monoclinic PrPO<sub>4</sub> (space group #14) by ML-DD-r2SCANH with spin-orbit coupling (remark: 4f levels left out) -> smallest vertical gap relative to the band gap E<sub>g</sub>, both from DD-r2SCANH 0.051 eV